Surrogate-model predictions

According to ML-estimated r²SCAN+rVV10, ruthenium diboride-type OsB2(110) with a Sr(001) overlayer (remark: this method has passed no lab check, and failed one on pairs that react) has a work of separation of 2.1 J/m2.
According to ML-estimated r²SCAN+rVV10, cubic LiF(100)/tetragonal BiOBr(001) has a work of separation of 0.2 J/m2.
According to ML-estimated r²SCAN+rVV10, hexagonal WC(11-20)/tetragonal Ni3P(101) has a work of separation of 4.4 J/m2.
According to ML-estimated r²SCAN+rVV10, cubic PbTe(111)/orthorhombic SnS(100) has a work of separation of 0.3 J/m2.
According to ML-estimated r²SCAN+rVV10, cubic PrCd(110)/tetragonal Sn(100) has a work of separation of 1.7 J/m2.
At the ML-estimated r²SCAN+rVV10 level, hexagonal Li3P(0001)/SiO2(001) [P4_12_12] shows a work of separation of 2.3 J/m2.
According to ML-estimated r²SCAN+rVV10, cubic ScPt(110)/tetragonal RuO2(100) has a work of separation of 3.3 J/m2.
According to ML-estimated r²SCAN+rVV10, Cmcm BaPd(010) on P4/nmm ZrSiS(001) has a work of separation of 1 J/m2.
According to ML-estimated r²SCAN+rVV10, monoclinic tungsten trioxide-type WO3(−101) with a Zn(0001) overlayer (remark: this method failed a lab check: a work of adhesion's change between two substrates) has a work of separation of 0.7 J/m2.
At the ML-estimated r²SCAN+rVV10 level, orthorhombic Pd3Te2(110)/cubic Cu(111) shows a work of separation of 2.3 J/m2.
According to ML-estimated r²SCAN+rVV10, orthorhombic Ni2Ge(100)/cubic C(110) (remark: this method failed a lab check: work of separation) has a work of separation of 3.3 J/m2.
At the ML-estimated r²SCAN+rVV10 level, rhombohedral NdAlO3(10-14)/cubic InP(110) shows a work of separation of 0.8 J/m2.